Surrogate-model predictions

Crystal & Symmetry & System & Functional & Binding energy (positive if they attract) (As_O(+2) + Cu_i(+2) → As_O–Cu_i(+4)) [eV] \\
\hline
monoclinic HfO2 & P21/c & nearest-neighbour pair of As at a site normally held by O and interstitial Cu & surrogate HSE06 & -0.16 \\